Estimates, from a fitted model

For each compound: ML-estimated thermal conductivity [W/(m K)]; ML-estimated average atomic volume [Å³]
Nd2Si2As4S13: 0.91 22.7
Al0.11Ga0.89N: 30.5 11.40
RhNb3Te6: 1.82 24.4
PtRb2S15: 1.04 25.9
Rb2Hg3Se4: 0.376 30.2
Se0.8Hf0.2As: 1.46 23.7
ordered K0.5Li1.5Te: 2.26 26.8
BiAgRb2Br6: 0.366 35.2
GeBTe3: 1.63 26.8
Na2Fe(MoO4)2: 1.94 13.93
Tl3NbSe4: 0.347 30.1
Ag3Tl13S8: 0.474 26.7
GeAg3Te4: 0.58 29.7
ErSi1.169Sn0.501: 18.6 20.9
Bi2YbSr2 [Cmc2_1]: 1.11 36.1
Ag4SnMg: 50 18.46